Estimates from a network trained on simulations for materials that may not exist:

GaP0.375Sb0.625/Al0.4375Ga0.5625As on GaAs0.5625P0.4375(001) was studied in ML-HSE06 + spin-orbit coupling (remark: this method failed a lab check), where its electron barrier from the first layer into the second equals 0.17 eV.

the InAs–In0.875Al0.125As0.375P0.625 heterointerface, (001) orientation, at the in-plane lattice constant of In0.0625Al0.9375P was studied in ML-HSE06 + spin-orbit coupling (remark: this method failed a lab check), where its electron barrier from the first layer into the second equals 0.45 eV.

Within ML-HSE06 + spin-orbit coupling, the In0.3125Al0.5Ga0.1875As–Al0.5Ga0.5As0.9375P0.0625 heterointerface, (001) orientation, at the in-plane lattice constant of InAs (remark: this method failed a lab check) is found to have an electron barrier from the first layer into the second of 0.11 eV.

Within ML-HSE06 + spin-orbit coupling, AlSb/Hg0.0625Zn0.9375Te on ZnTe(110) (remark: this method failed a lab check) is found to have an electron barrier from the first layer into the second of 0.01 eV.

the GaAs–Al0.125Ga0.875As heterointerface, (110) orientation, at the in-plane lattice constant of Ge was studied in ML-HSE06 + spin-orbit coupling (remark: this method failed a lab check), where its electron barrier from the first layer into the second equals 0.07 eV.

Within ML-HSE06 + spin-orbit coupling, In0.8125Al0.1875As/Hg0.3125Zn0.5Mg0.1875S0.5625Te0.4375 on InP(110) (remark: this method failed a lab check) is found to have an electron barrier from the first layer into the second of 0.12 eV.

the Zn0.6875Mg0.3125S0.125Se0.875–Zn0.1875Mg0.8125S heterointerface, (001) orientation, at the in-plane lattice constant of In0.25Al0.75As was studied in ML-HSE06 + spin-orbit coupling (remark: this method failed a lab check), where its electron barrier from the first layer into the second equals 0.39 eV.

Within ML-HSE06 + spin-orbit coupling, the Au0.875Sn0.125–Si0.59375Ge0.40625 heterointerface, (001) orientation, at the in-plane lattice constant of Si (remark: this method failed a lab check) is found to have an electron barrier from the first layer into the second of 0.06 eV.

In0.25Ga0.75As0.6875Sb0.3125/In0.125Al0.5625Ga0.3125As0.4375Sb0.5625 on GaP(001) was studied in ML-HSE06 + spin-orbit coupling (remark: this method failed a lab check), where its electron barrier from the first layer into the second equals 0.02 eV.

Within ML-HSE06 + spin-orbit coupling, In0.125Al0.3125Ga0.5625N/In0.25Al0.375Ga0.375N on GaN(10−10) (remark: this method failed a lab check) is found to have an electron barrier from the first layer into the second of -0.21 eV.

Within ML-HSE06 + spin-orbit coupling, the Zn0.375Mg0.625S0.9375Te0.0625–GaAs0.1875P0.8125 heterointerface, (001) orientation, at the in-plane lattice constant of GaAs0.6875P0.3125 (remark: this method failed a lab check) is found to have an electron barrier from the first layer into the second of -0.13 eV.

Within ML-HSE06 + spin-orbit coupling, the GaAs–AlAs0.375Sb0.625 heterointerface, (001) orientation, at the in-plane lattice constant of Cd0.5625Mg0.4375S (remark: this method failed a lab check) is found to have an electron barrier from the first layer into the second of 0.36 eV.